Values estimated by a neural network (not calculations).

ML-r2SCAN+rVV10 run on cubic KCl (100) deposited on cubic Ca2Nb2O7 (110) finished: interface dipole Δ = -0.5 eV
ML-r2SCAN+rVV10 with HSE06 band edges run on WSe2 [P63/mmc], interstitial H (remark: further charges may be stable) finished: (-1/0) charge transition level below the CBM = 0.1 eV
ML-r2SCAN+rVV10 shifted to the HSE06 gap run on Cs3LiCe2Se6 [C2/m] finished: direct absorption onset at α = 1 μm⁻¹ = 2.1 eV
ML-r2SCAN+rVV10 run on LaOCl (001) covered by Cr (110) finished: equilibrium interfacial distance d_0 = 2.0 Å
ML-r2SCAN run on intermetallic Ir2MnGa [P4/mmm, tetragonal] finished: transverse acoustic velocity = 2.6 km s⁻¹
ML-r2SCAN+rVV10 run on trigonal Ti2O (0001) deposited on tetragonal RuO2 (100) finished: ΔΦ (Ti2O relative to RuO2) = -1.1 eV
ML-r2SCAN+U+rVV10 run on potassium nickel iodide KNiI3 [P63/mmc, hexagonal] finished: volume scaling exponent of the magnetic moment = 0.1
ML-r2SCAN run on intermetallic La2RuNi3Sn2 [P3m1, trigonal] finished: interband ε_2 at 3 eV = 10